These calculated values have been blurred a little, so none is exact.

Method: approximate HSE06; property: binding energy Eb (positive means attraction) for Zr_{Si}× + Li_{i}• ⇌ (Zr_{Si}-Li_{i})•; structure: a complex of substitutional Zr on the Si site and the Li interstitial in quartz (silicon(IV) oxide) (P3_221, trigonal); value: -0.05 eV.
The conduction band offset Ec(NdScO3) − Ec(SrTa2O6) obtained with approximate r²SCAN+rVV10 with HSE06 band edges for orthorhombic NdScO3 (100) grown on orthorhombic SrTa2O6 (100) (remark: 4f levels left out) is 2.17 eV.
The interfacial segregation energy relative to bulk InP for substitutional Bi on the As or P site at the In0.5Ga0.5As/InP(001) heterointerface (1.43×10¹⁴ per cm²), according to approximate HSE06, is about -0.12 eV.
For a complex of the N interstitial and the N interstitial in monoclinic hafnium(IV) oxide, we find the approximate HSE06 metastable charge-state transition level (−3/−2) under the CBM to be about 1.6 eV.
The approximate HSE06 number for the binding energy Eb (positive means attraction) for EF = Ev + Eg/2 of a complex of substitutional Ca on the Hf site and substitutional In on the Hf site in monoclinic hafnium(IV) oxide is -0.60 eV.
Entry for a complex of substitutional Ga on the Mg site and substitutional N on the O site in magnesium monoxide (Fm-3m, cubic) (remark: Ga_Mg–N_O(+4) may not be converged): approximate HSE06 metastable charge-state transition level (+3/+4) referenced to the VBM = 0.45 eV.
For the metastable charge-state transition level (0/+1) referenced to the VBM for a complex of substitutional F on the O site and the H interstitial in wurtzite beryllium monoxide, the approximate r²SCAN value is about 2.53 eV.
For the migration barrier in all three dimensions for migration of the O interstitial in boron nitride (F-43m, cubic, zinc-blende, neutral charge state), the approximate r²SCAN value is about 2.34 eV.
As for Sb replacing N at the interface between AlN and the GaN(0001) substrate (2.85×10¹⁴ per cm²), the impurity energy on the N sublattice in the fourth atomic plane of GaN, referenced to the principal interfacial site with approximate r²SCAN comes out at -0.04 eV.
The short answer is that the approximate r²SCAN energy of the highest saddle point for an impurity jump for migration of the Cu_{Zn}–V_{Zn} pair in zinc telluride (F-43m, cubic, zinc-blende, 2- charge state, unpaired electrons: 1) (remark: At the lowest form or the saddle a carrier is only weakly bound, and spreads over much of the supercell) is about 1.09 eV.
When Cu_i at the InAs/GaSb(001) heterointerface (1.33×10¹⁴ per cm²) is treated with approximate HSE06, the interfacial segregation energy relative to bulk GaSb is about -0.11 eV.
Within approximate r²SCAN+rVV10 with HSE06 band edges, the conduction band offset Ec(ScOBr) − Ec(CdBr2) for ScOBr on CdBr2 comes to about 0.12 eV.
